README: all listed values are machine-learned estimates of what the stated method would give and should not be cited as calculations or measurements. Some random noise has been added.

Entry for a layer of Zn(0001) on a substrate of rock salt-type LiCl(001) with 0.80 ML of H sandwiched between them (remark: this method failed a lab check: a work of adhesion's change between two substrates): ML-estimated r2SCAN+rVV10 separation energy per unit area (after relaxation, impurity kept on the side that minimizes the energy) = 0.25 J/m².
Note on a single F atom replacing O next to Br substituting for O in HfSiO4 (I41/amd): binding energy (cost of moving the two defects far apart, all species neutral) with ML-estimated HSE06 is about 0.2 eV.
Going by ML-estimated HSE06, the pair binding strength (energy by which the neutral pair lies below its separate neutral constituents) for a pair of adjacent defects in SiGe, ordered as zinc blende (the real alloy is random) comprising interstitial Ta and Hf occupying one Ge site should be 1.7 eV.
What does ML-estimated r2SCAN give for the interface segregation energy (lowest-energy interface site minus semiconductor bulk site) of the Ga/Si(111) heterointerface hosting a substitutional As atom (remark: an idealized interface)? about -0.8 eV.
We consider a single Cl atom replacing O immediately neighbouring As on the In sublattice in bixbyite In2O3, for which the ML-estimated HSE06 binding energy (energy released when two neutral defects form a neutral pair) is 0.06 eV.
Checked the ML-estimated r2SCAN separation energy per unit area (after relaxation, impurity kept on the side that minimizes the energy) for the Ni(111)/rhombohedral trifluoride-type AlF3(11-20) junction incorporating 1.4e15 S atoms per square centimetre (remark: not checked against measurements) and got 0.2 J/m2.
Going by ML-estimated HSE06, the defect binding energy (pair and separate parts all uncharged, positive means bound) for the Sc interstitial immediately neighbouring one S atom in place of a host As atom in BAs (F-43m) should be 0.94 eV.
If you need the interstitial-to-cluster binding energy for interstitial H bound to a monovacancy with one C substituted in its first shell in silicon (remark: all defects neutral), ML-estimated HSE06 gives about 3.3 eV.
The value we adopt for the ML-estimated HSE06 pair binding energy (energy of the isolated neutral defects minus that of the neutral pair) of a defect pair in rhombohedral LaAlO3 with a vacancy left by a missing O atom next to one Pt atom in an interstitial position is 5.0 eV.
The ML-estimated r2SCAN functional places the interface segregation energy (referenced to the dopant inside the semiconductor, negative if the best interface site attracts it) for an extra vanadium atom between lattice sites located at the Si(001)/amorphous CaO boundary (remark: an idealized interface; a learned potential made the glass) at about -2.68 eV.
For Fe occupying one Si site with the W interstitial as its nearest neighbour in silicon, ML-estimated HSE06 gives the complex binding energy (sum of the two neutral formation energies minus that of the neutral pair) as 2.7 eV.
Next is the nearest-neighbour pair of substitutional Bi on the Ge site and the Ni_Ge substitutional defect in SiGe, ordered as zinc blende (the real alloy is random), where ML-estimated HSE06 puts the pairing energy (isolated neutral defects minus neutral pair, positive if bound) at 1.5 eV.
What does ML-estimated HSE06 give for the binding energy (cost of moving the two defects far apart, all species neutral) of an extra Zr atom between lattice sites and a single O atom replacing Ge side by side in SiGe (F-43m)? 2.79 eV.
Using ML-estimated r2SCAN, we find that the relaxed separation energy per unit area for the Pt(111)-on-Al2O3(0001) (corundum structure) interface carrying H at 0.46 monolayer coverage (remark: not checked against measurements) is 0.92 J/m².
The table lists the ML-estimated HSE06 interstitial trapping energy for silicon containing a single Fe interstitial attached to a vacancy whose nearest neighbours include one P (remark: all defects neutral) as about 4.19 eV.
